Output of a DFT surrogate for possibly hypothetical materials (not calculations):

amorphous Al55In45 oxide by ML-r2SCAN+rVV10 (remark: a learned potential made the glass) -> mass per unit volume 4.99 g/cm3
V₂MoAl (111) surface (space group #40) by ML-BEEF-vdW, on RPBE's structures -> H adsorption energy (BEEF-vdW) -0.93 eV
Pd3P on InAlAs2(110) by ML-r2SCAN with HSE06 band edges (remark: this method failed a lab check) -> n-type SBH 0.62 eV
amorphous B73Nb27 oxide by ML-r2SCAN with HSE06's shift (remark: a learned potential made the glass; this method failed a lab check) -> predicted optical band gap Eg from the Tauc plot 4.64 eV
NaCaP₃O₉ (space group #2), sodium vacancy (V_Na) by ML-HSE06 (remark: further charges may be stable) -> charge-state transition level (0/+1) referenced to the VBM 0.13 eV
Nd₆Si₄S₁₇ (space group #2) by ML-r2SCAN+D4 -> shear modulus μ 24.8 GPa
TiSnO₄ (space group #29) by ML-r2SCAN -> hole effective mass mp* 2.59 mₑ
Tl₇ScF₁₆ (space group #225) by ML-PBE0 -> predicted band-gap energy 4.55 eV
ScAl3V15Mo12Rh8 (space group P-3m1) by ML-r2SCAN -> predicted band-gap energy 0.00 eV
AlAs₀.₃₇₅P₀.₆₂₅/InAs₀.₉₃₇₅Sb₀.₀₆₂₅, coherently strained to (001)-oriented InP by ML-HSE06 + spin-orbit coupling (remark: this method failed a lab check) -> conduction-band edge of InAs₀.₉₃₇₅Sb₀.₀₆₂₅ above that of AlAs₀.₃₇₅P₀.₆₂₅ -0.52 eV
BaCr₂ (space group #227) by ML-r2SCAN+rVV10 -> shear modulus μ 15.5 GPa
YMgSn2 (space group I-42m), (103) surface by ML-r2SCAN -> surface energy 0.79 J m-2
CoGeON (space group #123) by ML-r2SCAN -> shear modulus μ 93 GPa
Hf₂SbSe₆ (space group #12) by ML-r2SCAN+rVV10 -> predicted band-gap energy 0.00 eV
HgH₇C₈N₅Cl₂ (space group #12) by ML-HSE06 -> predicted band-gap energy 3.40 eV
Ba₂Ti₂GeO₈ (space group #35) by ML-r2SCAN -> predicted band-gap energy 3.98 eV
YTaO₄ (401̄) surface (space group #15), from the bulk band edges by ML-HSE06 -> ionization potential 7.62 eV
C₂H₄ONF (space group #2) by ML-r2SCAN+rVV10 -> electron effective mass m* 3.8 mₑ
Ba₄Ta₂₄CuBiW₇ (space group #160) by ML-r2SCAN -> bulk elastic modulus 88 GPa
LaPt₂Ir (space group #180) by ML-r2SCAN -> average linear thermal expansivity at T = 300 K 8.8 ×10⁻⁶ K⁻¹
Ti(0001) contact to monolayer phosphorene by ML-r2SCAN+rVV10 -> unrelaxed W_sep 5.78 J m-2
Zn₂Pt₂In (101) surface (space group #136) by ML-r2SCAN -> adsorption energy E_ads of F at the r2SCAN level -0.70 eV
KRb₃BeAl₄Zn₃O₁₂ (space group #81) by ML-r2SCAN+rVV10 -> lattice contribution to the thermal conductivity at 300 K (directional average, single isotope per element, r2SCAN + BTE) 2.50 W/(m·K)
Ra2YCo3O7 (space group P2/m) by ML-r2SCAN+U -> bulk elastic modulus 117 GPa
Sc₂MoO₆ (space group #74), migration of the scandium vacancy, ion charge: 3, path: the easiest by ML-r2SCAN on a learned potential's paths -> migration energy barrier 1.72 eV
In2CuSiSe4 (space group P3) by ML-r2SCAN+rVV10 -> shear modulus μ 14.1 GPa
Zn(N3)2 (space group P21/c), Si on N's site by ML-r2SCAN+rVV10 with HSE06 band edges (remark: further charges may be stable) -> charge-state transition level (−1/0) referenced to the VBM 2.30 eV
Pb₆La₂HfAl₂Te₁₃ (11̄0) surface (space group #2) by ML-r2SCAN+rVV10 -> surface energy 0.36 J m-2
Pt(110) contact to monolayer GeSe by ML-r2SCAN+rVV10 -> unrelaxed W_sep 3.64 J m-2
YIr₂Al₃ (space group #191) by ML-r2SCAN -> Drude plasma frequency 4.67 eV
Hf3HgN (space group Cmcm) by ML-r2SCAN -> unscreened plasma frequency ωp from the r²SCAN functional 3.54 eV
NaCl(100) [Fm3̄m] deposited on ZnRh₂O₄(110) [Fd3̄m] by ML-r2SCAN+rVV10 with HSE06 band edges -> valence-band edge of NaCl above that of ZnRh₂O₄ -2.36 eV